Surrogate-model predictions

3C-SiC (space group F-43m), Ru_C substitutional defect immediately neighbouring the C_Si substitutional defect by ML-HSE06 (remark: shallow levels aren't counted) -> transition level above valence band (+1/0) 1.88 eV
beta-Si3N4, Na_i-O_i pair by ML-estimated HSE06 (remark: shallow levels aren't counted) -> +1/-1 level, VBM-referenced 1.73 eV
α-Al2O3, Al monovacancy paired with B on the Al sublattice at nearest-neighbour distance by ML-estimated HSE06 (remark: shallow levels aren't counted) -> ε(-2/-3) − E_V 2.33 eV
zinc-blende SiGe (space group F-43m), complex of cadmium at a germanium site and nitrogen at a germanium site, an ordered alloy by surrogate HSE06 (remark: shallow levels aren't counted) -> transition level above valence band (+1/0) 0.04 eV
diamond, single Te atom replacing C immediately neighbouring an extra H atom between lattice sites by ML-estimated HSE06 (remark: shallow levels aren't counted) -> transition level above valence band (0/-1) 4.9 eV
zinc-blende InP, nearest-neighbour pair of one Cd atom in place of a host In atom and Ga on the P sublattice by ML-estimated HSE06 (remark: shallow levels aren't counted) -> ε(-1/-2) − E_V 1.26 eV
α-quartz SiO2, N on O's site next to Na on Si's site by estimated HSE06 (remark: shallow levels aren't counted) -> transition level above valence band (-3/-4) 5.87 eV
MgO (space group Fm-3m), Sc on the Mg sublattice and a single Co interstitial side by side by estimated HSE06 (remark: shallow levels aren't counted) -> +3/+2 level relative to the VBM 2.46 eV
zinc-blende GaAs, As on Ga's site next to interstitial F by ML-estimated HSE06 (remark: shallow levels aren't counted) -> +1/0 level, VBM-referenced 0.88 eV
C-type Y2O3, single P atom replacing O and one B atom in place of a host Y atom on neighbouring sites by surrogate HSE06 (remark: shallow levels aren't counted) -> transition level for +7/+5 relative to the VBM 0.79 eV
ZrSiO4 (space group I41/amd), B_Zr-Mg_Zr pair by ML-HSE06 (remark: shallow levels aren't counted) -> transition level above valence band (+2/+1) 0.04 eV
zircon-type HfSiO4, 1NN complex of one Ta atom in place of a host Si atom with Ag at a site normally held by Hf by ML-predicted HSE06 (remark: shallow levels aren't counted) -> transition level above valence band (-3/-4) 6.76 eV